| formula | space group | functional | longitudinal sound velocity [km s⁻¹] |
|---|---|---|---|
| Sn7Ir5 | P-4n2 | ML-r²SCAN | 4.3 |
| EuB2O4 | I-42d | ML-r²SCAN | 6.7 |
| TiNaGeSbO6 | P-1 | ML-r2SCAN+rVV10 | 5.2 |
| Al2ZnPt2NiZr3 | Amm2 | ML-r²SCAN | 5.1 |
| Ir2Mo2CuSO8 | P1 | ML-r2SCAN+rVV10 | 5.2 |
| Ga4RhNiY2 | Amm2 | ML-r²SCAN | 4.8 |
| Mn10ZrMg14Gd | Cm | ML-r²SCAN | 5.2 |
| SnPdRh4N2 | Amm2 | ML-r²SCAN | 5.3 |